Estimated by a model fitted to DFT

film of P6/mmm NdGa2(0001) on C2/c SrGa4O7(100)
functional: surrogate r²SCAN+rVV10
remark: this method failed a lab check: work of separation
ideal work of separation: 2.9 J/m²

film of I4_1/amd Sn(100) on Fm-3m VN(100)
functional: surrogate r²SCAN+rVV10
ideal work of separation: 0.98 J/m²

film of Fm-3m ScB12(110) on Cmcm ZrSi(001)
functional: surrogate r²SCAN+rVV10
ideal work of separation: 3.29 J/m²

film of P-3m1 BaMg2Bi2(0001) on Pnnm CaCl2(100)
functional: surrogate r²SCAN+rVV10
ideal work of separation: 0.38 J/m²

Pm-3m HfRu(110) on C2/m Nb2Se(100)
functional: surrogate r²SCAN+rVV10
ideal work of separation: 2.68 J/m²

interface between Y(0001) and LaAlO3(10−14) (rhombohedral perovskite type)
functional: surrogate r²SCAN+rVV10
remark: this method failed a lab check: a work of adhesion's change between two substrates
ideal work of separation: 2.05 J/m²

film of Fd-3m PrPt2(111) on Im-3m Nb(111)
functional: surrogate r²SCAN+rVV10
ideal work of separation: 3.64 J/m²

film of P6_3/mmc NbSe2(0001) on I4_1/amd ScVO4(100)
functional: surrogate r²SCAN+rVV10
remark: this method failed a lab check: work of separation
ideal work of separation: 0.36 J/m²